Fe7Ca in I4/mmm by ML-r2SCAN -> imaginary part of the interband dielectric function at 3 eV 12.7
Y4Se3S2 in #12 by ML-r2SCAN -> single-crystal elastic constant C12 33 GPa